1. Pb(111) deposited on ζ-Fe2N-structured W2C(101): ML-r2SCAN+rVV10 (remark: this method failed a lab check) work of separation 2.02 J/m²
2. a-Se0.51Ge0.28Sb0.21: ML-r2SCAN+D3 (remark: a learned potential made the glass) formation energy -0.12 eV/atom
3. In0.375Al0.625As0.25P0.75/In0.625Ga0.375As0.0625P0.9375 interface on a (001) GaAs substrate: ML-HSE06+SOC (remark: this method failed a lab check) electron barrier from the first layer into the second -0.15 eV
4. CdSnSbP (Cc), Nb on Sn's site: an ML model of the study of a defect (r2SCAN+rVV10, against HSE06's band edges) (remark: further charges may be stable) defect's formation energy in mid-gap, under the growth that favours it 2.65 eV
5. Zn(0001) deposited on In2O3(110) (bixbyite type): ML-r2SCAN+rVV10 with HSE06 band edges electron barrier -0.18 eV
6. a-Si0.53W0.29Te0.18: ML-r2SCAN+rVV10 (remark: a learned potential made the glass) Young's modulus 94 GPa
7. In2O3 (Cc), C on O's site: ML-DFT-HSE06 (remark: further charges may be stable) transition level above valence band (0/-1) 2.25 eV
8. amorphous Sc0.6Al0.4O1.5 on Ge: ML-r2SCAN with hybrid band edges (remark: a learned potential made the glass; this method failed a lab check) electron barrier 2.86 eV
9. amorphous In53Ga22Ni21Si4 oxide: ML-r2SCAN with HSE06's shift (remark: a learned potential made the glass; this method failed a lab check) estimated Tauc gap 2.47 eV
10. K2NpBr4Cl2 (I-4m2): ML-r2SCAN+rVV10 hole mass 7.8 m_e
11. Ca2Au4Zn3 (Cmcm): ML-DFT-r2SCAN estimated band gap 0.00 eV
12. Sr(001) on CaF2(110) (fluorite structure): ML-r2SCAN+rVV10 with HSE06 band edges electron barrier 1.69 eV
13. Na15Ta2Ir3O20 (C2/m): ML-DFT-r2SCAN plasma frequency 0.44 eV
14. LuO(OH) (P21/m): ML-DFT-r2SCAN bulk modulus 121 GPa
15. rhombohedral Ba2PCl(0001) on a cubic SrO(100) substrate: ML-r2SCAN+rVV10 with HSE06 band edges valence offset (film less substrate) 0.74 eV
16. Nb3N4 (Pbcn): ML-DFT-r2SCAN estimated band gap 0.00 eV